{"formula": "KNa3Au2Bi2", "sg": "Pm", "xc": "ML-HSE06", "estimated band gap [eV]": 0.60}
{"formula": "Ca2O7Ru2", "sg": "P21", "xc": "ML-HSE06", "estimated band gap [eV]": 1.76}
{"formula": "BN3Zn3", "sg": "R-3", "xc": "ML-HSE06", "estimated band gap [eV]": 2.01}
{"formula": "Cu(NH3)2(Ge2N3)2", "sg": "P21/c", "xc": "ML-HSE06", "estimated band gap [eV]": 3.59}
{"formula": "RbCa6Se3BrCl6", "sg": "C2/c", "xc": "ML-HSE06", "estimated band gap [eV]": 4.23}
{"formula": "AgF6NbRb2", "sg": "I4/mmm", "xc": "ML-GW (G₀W₀@r2SCAN)", "estimated band gap [eV]": 3.09}
{"formula": "LaO4Sr2", "sg": "I4/mmm", "xc": "ML-HSE06", "estimated band gap [eV]": 0.00}
{"formula": "LiGaBe2N4", "sg": "I-42m", "xc": "ML-HSE06", "estimated band gap [eV]": 3.34}
{"formula": "Ge3HfO8", "sg": "Immm", "xc": "ML-HSE06", "estimated band gap [eV]": 3.90}
{"formula": "NaTlInRhS4", "sg": "P21", "xc": "ML-HSE06", "estimated band gap [eV]": 1.66}
{"formula": "La3O6Y", "sg": "Pa-3", "xc": "an ML model of an optimally tuned hybrid with spin-orbit coupling", "estimated band gap [eV]": 5.70}
{"formula": "AlBiTe3", "sg": "P21/m", "xc": "ML-GW (G₀W₀@r2SCAN)", "estimated band gap [eV]": 1.33}
{"formula": "Bi3Ga4Se4", "sg": "P312", "xc": "ML-HSE06", "estimated band gap [eV]": 0.49}
{"formula": "HfO8Se2", "sg": "Pnma", "xc": "ML-DD-RSH-CAM with spin-orbit coupling", "estimated band gap [eV]": 7.63}
{"formula": "Rb4S11Ta2", "sg": "Pc", "xc": "ML-HSE06", "estimated band gap [eV]": 2.65}
{"formula": "CsPS5Ti", "sg": "P-1", "xc": "ML-HSE06", "estimated band gap [eV]": 2.22}
{"formula": "AgAs6O18Pa", "sg": "P4/mbm", "xc": "ML-GW (G₀W₀@r2SCAN)", "estimated band gap [eV]": 3.49}
{"formula": "Ba2S6Se", "sg": "P312", "xc": "ML-HSE06", "estimated band gap [eV]": 1.98}
{"formula": "ordered MgAl0.8Ga1.2SnP4", "sg": "I-4", "xc": "ML-HSE06", "estimated band gap [eV]": 2.18}
{"formula": "InLiS2Tl2", "sg": "P3m1", "xc": "ML-HSE06", "estimated band gap [eV]": 0.21}
{"formula": "F8HfZn2", "sg": "P4/nnc", "xc": "ML-HSE06", "estimated band gap [eV]": 7.34}
{"formula": "SnSbPd6Se6", "sg": "P-1", "xc": "ML-HSE06+D3", "estimated band gap [eV]": 0.00}
{"formula": "CsI3Mg", "sg": "Pm-3m", "xc": "ML-HSE06", "estimated band gap [eV]": 2.69}
{"formula": "AlBFr2O8Ti2", "sg": "I-42d", "xc": "ML-evGW0", "estimated band gap [eV]": 7.19}
{"formula": "Zr3TiTe4", "sg": "Pmn21", "xc": "ML-HSE06", "estimated band gap [eV]": 0.00}
{"formula": "AcO8RbW2", "sg": "C2/m", "xc": "ML-GW (G₀W₀@r2SCAN)", "estimated band gap [eV]": 6.21}
{"formula": "Al12GaO20Sb", "sg": "P-1", "xc": "ML-HSE06", "estimated band gap [eV]": 2.71}
{"formula": "NiRh3Se8", "sg": "C2/m", "xc": "ML-HSE06", "estimated band gap [eV]": 0.00}
{"formula": "SrTe4Tl2", "sg": "Pnma", "xc": "ML-G0W0 with spin-orbit coupling", "estimated band gap [eV]": 0.68}
{"formula": "K4Cd2PoSe", "sg": "I41/amd", "xc": "ML-HSE06", "estimated band gap [eV]": 1.60}
{"formula": "ordered AgInSe0.5S1.5", "sg": "Fmm2", "xc": "ML-HSE06", "estimated band gap [eV]": 1.21}
{"formula": "ordered CoGe0.75Si0.25", "sg": "Pm", "xc": "ML-HSE06", "estimated band gap [eV]": 0.00}